{"compound": "SbMoF6", "space_group": "R-3", "method": "ML-r²SCAN+U shifted to the HSE06 gap", "refractive index at 589 nm (E ⊥ c)": 1.77}
{"compound": "BeZrN2", "space_group": "I41/amd", "method": "ML-r²SCAN shifted to the HSE06 gap", "refractive index at 589 nm (E ⊥ c)": 2.97}
{"compound": "gold aluminum sulfide (AuAl5S8)", "space_group": "No. 111", "method": "ML-r²SCAN+rVV10 shifted to the HSE06 gap", "refractive index at 589 nm (E ⊥ c)": 2.37}
{"compound": "ThCuH6", "space_group": "P-6", "method": "ML-r²SCAN shifted to the HSE06 gap", "refractive index at 589 nm (E ⊥ c)": 2.90}
{"compound": "potassium sodium rhodium hydride (K2NaRhH6)", "space_group": "No. 164", "method": "ML-r²SCAN shifted to the HSE06 gap", "refractive index at 589 nm (E ⊥ c)": 1.73}
{"compound": "sodium telluride (Na2Te)", "space_group": "No. 129", "method": "ML-r²SCAN+rVV10 shifted to the HSE06 gap", "refractive index at 589 nm (E ⊥ c)": 2.26}
{"compound": "LaAlTeO6", "space_group": "No. 163", "method": "ML-r²SCAN shifted to the HSE06 gap", "refractive index at 589 nm (E ⊥ c)": 1.85}
{"compound": "NaBSe2", "space_group": "No. 122", "method": "ML-r²SCAN shifted to the HSE06 gap", "refractive index at 589 nm (E ⊥ c)": 2.53}